Mg3Au [P63cm, hexagonal] was studied in ML-DFT (r2SCAN), where its formation energy per atom equals -0.4 eV/atom.
Within ML-DFT (r2SCAN), Cs2W3O9(TeO3) [P63] is found to have a formation energy per atom of -2.2 eV/atom.
Zr6Ru5Cu [Pnma, orthorhombic] was studied in ML-DFT (r2SCAN), where its formation energy per atom equals -0.6 eV/atom.
Hf2MgZn3Ir3 [P1, triclinic] was studied in ML-DFT (r2SCAN), where its formation energy per atom equals -0.6 eV/atom.